Approximate values: calculated results with some random noise added.

Using approximate r2SCAN+rVV10, we find that the unrelaxed work of separation for the Ga(010)/1L-PdSe$_2$ contact (remark: the sheet didn't stay whole) is about 2.70 J/m².
With exchange and correlation described by approximate HSE06+SOC, the shift of the electron barrier for In for Si in plane 1 (site 5, with 3 Ti and 2 Si as neighbours) at a contact of amorphous Ti0.50Si0.50 on Si, wide sample 4 is 0.10 eV.
Approximate HSE06 hybrid DFT predicts the binding energy (positive if they attract) (Fermi level at the valence band's top) for K incorporated on the Sn sublattice complexed with a Sn vacancy in alpha-SnO (P4/nmm) to be -0.07 eV.
We consider Cu as an interstitial at the interface of AlN on GaN(0001) (2.85×10¹⁴ per cm²), for which the approximate r2SCAN meta-GGA segregation energy (from the interior of AlN) is about -0.58 eV.
We report the approximate HSE06 hybrid DFT binding energy (positive if they attract) (between neutral defects) for Al incorporated on the Hf sublattice complexed with Ti incorporated on the Hf sublattice in monoclinic HfO$_2$ (P2$_1$/c) as about -0.25 eV.
